Estimates for ideal, clean interfaces

ML-estimated r²SCAN+rVV10 gives BiTi8O7(010) deposited on rock-salt NbN(100) a separation work of 2.2 J/m2.
ML-estimated r²SCAN+rVV10 predicts that monoclinic MoTe2(001) deposited on CoSi(111) has a separation work of 1.9 J/m2.
ML-estimated r²SCAN+rVV10 predicts that Ni3Ge(100) deposited on Nb3Se4(10-10) has a separation work of 2.2 J/m2.
ML-estimated r²SCAN+rVV10 predicts that Pt(100) deposited on K2PtCl4(001) (remark: this method failed a lab check: work of separation) has a separation work of 0.3 J/m2.
ML-estimated r²SCAN+rVV10 predicts that Hf5Te4(110) deposited on Sn(100) has a separation work of 1.1 J/m2.
ML-estimated r²SCAN+rVV10 predicts that K2Se(111) deposited on MgB9N(0001) has a separation work of 1 J/m2.
ML-estimated r²SCAN+rVV10 gives WTe2(001) deposited on Sb2TeSe2(0001) (remark: this method failed a lab check: work of separation) a separation work of 0.3 J/m2.
ML-estimated r²SCAN+rVV10 gives YOF(0001) deposited on BeSe(110) a separation work of 0.5 J/m2.
ML-estimated r²SCAN+rVV10 predicts that Ag(111) deposited on K2SO4(100) (remark: this method failed a lab check: work of separation) has a separation work of 0.2 J/m2.
ML-estimated r²SCAN+rVV10 gives Cu(111) deposited on KLaTe2(0001) (remark: this method failed a lab check: work of separation) a separation work of 0.3 J/m2.
ML-estimated r²SCAN+rVV10 predicts that Ag(001) on WC-ended W2C(110) (ζ-Fe2N structure) (remark: this method has passed no lab check, and failed one on pairs that react) has an ideal work of separation (W_sep) of 2.4 J/m2.
ML-estimated r²SCAN+rVV10 gives FePt(100) deposited on Nb3Au(110) a separation work of 5.5 J/m2.
ML-estimated r²SCAN+rVV10 predicts that LiPb(01-12) deposited on TlBr(110) (remark: this method failed a lab check: work of separation) has a separation work of 0.5 J/m2.
ML-estimated r²SCAN+rVV10 gives Cmcm YGe3(021) on Fm-3m Pb(100) a separation work of 1.1 J/m2.
ML-estimated r²SCAN+rVV10 predicts that ZrPtGe(001) deposited on AuZn(111) has a separation work of 2.6 J/m2.
ML-estimated r²SCAN+rVV10 gives YF3(101) deposited on Cs2S3(110) a separation work of 0.5 J/m2.
ML-estimated r²SCAN+rVV10 gives Nb3B2(111) deposited on Cu3Ge(100) a separation work of 3.8 J/m2.
ML-estimated r²SCAN+rVV10 gives Cmcm Sr3Sn2O7(100) on Fd-3m Co3O4(100) a separation work of 2.1 J/m2.
ML-estimated r²SCAN+rVV10 predicts that P-62m TaN(10-10) on Pnma Ru2Si(001) has a separation work of 4.2 J/m2.
ML-estimated r²SCAN+rVV10 gives I41/amd MoB(001) on Cmcm ZrGe2(021) a separation work of 2.5 J/m2.
ML-estimated r²SCAN+rVV10 predicts that SiO2(101) [P4_12_12] deposited on Ba3In2O6(001) has a separation work of 2 J/m2.
ML-estimated r²SCAN+rVV10 gives HfC(100) deposited on LaZn5(10-10) a separation work of 2.2 J/m2.
ML-estimated r²SCAN+rVV10 gives Pd(111) deposited on Ba2TiSi2O8(100) (remark: this method failed a lab check: work of separation) a separation work of 0.9 J/m2.
ML-estimated r²SCAN+rVV10 gives CuSe2(010) deposited on ScS(100) a separation work of 1.2 J/m2.
ML-estimated r²SCAN+rVV10 predicts that Lu(0001) deposited on TbZn(110) has a separation work of 2.4 J/m2.
ML-estimated r²SCAN+rVV10 predicts that Fm-3m MgS(100) on F-43m InSb(110) has a separation work of 0.2 J/m2.
ML-estimated r²SCAN+rVV10 gives ThIr5(11-21) deposited on RbBr(110) (remark: this method failed a lab check: work of separation) a separation work of 0.7 J/m2.
ML-estimated r²SCAN+rVV10 gives I4/mcm TiSb2(101) on P4/mmm CoPt(101) a separation work of 2.6 J/m2.
ML-estimated r²SCAN+rVV10 predicts that BaO2H2(001) deposited on Cu2MgSiSe4(010) has a separation work of 0.4 J/m2.
ML-estimated r²SCAN+rVV10 predicts that YN(100) deposited on SiC2N4(100) has a separation work of 1.1 J/m2.
ML-estimated r²SCAN+rVV10 gives P4/nmm TaMoN(001) on R3m Ga3PO7(11-20) (remark: this method failed a lab check: work of separation) a separation work of 2.2 J/m2.
ML-estimated r²SCAN+rVV10 predicts that P21/m TaSe3(001) on R-3m NaTlO2(10-14) (remark: this method failed a lab check: work of separation) has a separation work of 0.3 J/m2.